Estimates from a network trained on simulations (not first-principles results).

We ran ML-r2SCAN meta-GGA on Ta2Co6Cu6SnIr (space group P4/mmm) and found that its density of states at the Fermi level is 0.37 per eV per atom.

When VZn12Rh (space group I4/m) is calculated with ML-r2SCAN meta-GGA, the density of states at the Fermi level is 0.28 per eV per atom.

We ran ML-r²SCAN+U on MgAlO3 (space group P212121) (temp. 300 K) and found that its percentage of lattice thermal conductivity from wave-like tunnelling is 8.

When NaAgGeAsSe2 (space group P1) (temp. 300 K) is calculated with ML-r²SCAN+rVV10, the κ_lat (c axis) is 0.6 W/(m·K).

We ran ML-r2SCAN meta-GGA on ZnGa8Cu4Pd5 (space group I4/mmm) and found that its reflectivity (450 nm) is 63 %.

We ran ML-r²SCAN shifted to the HSE06 gap on RbCd(SeCN)3 (space group P21/c) and found that its n∞ is 1.9.

When melt-quenched amorphous 60.1ZnO-30.6WO3-9.3Ga2O3 (mol%) is calculated with ML-r²SCAN+rVV10 (remark: a learned potential made the glass), the average cation coordination is 4.6.

When Ga2Se2S (space group R3m) is calculated with ML-r²SCAN+rVV10, the elastic stiffness C11 is 93 GPa.

When Sr4CoNiP2 (space group P2/m) is calculated with ML-r²SCAN+rVV10, the interband ε2 at 1 eV is 14.

When In2Ge3N4 (space group R-3m) is calculated with ML-r2SCAN meta-GGA, the electronic DOS g(EF) is 0.13 per eV per atom.

When Y3TcNiIrW (space group C2/m) is calculated with ML-r2SCAN meta-GGA, the reflectivity (450 nm) is 53 %.

We ran ML-r²SCAN+rVV10 on the In(101)/WN(0001) interface and found that its smallest cross-interface atomic separation is 2.8 Å.

We ran ML-r2SCAN meta-GGA on CaPd2In2 (space group I4/mmm) and found that its bulk resistivity times mean free path along the axis where the product is largest is 16 ×10⁻¹⁶ Ω m².

When CaCu2In2 (space group C2/m) is calculated with ML-r2SCAN meta-GGA, the elastic stiffness C11 is 82 GPa.

When Hf4CuGe3 (space group Pmm2) is calculated with ML-r2SCAN meta-GGA, the minimum unscreened plasma energy over polarizations is 2.6 eV.

When Mg2ZrWO6 (space group P21/c) is calculated with ML-r²SCAN+U, the phonon free energy at 50 K is 67 meV/atom.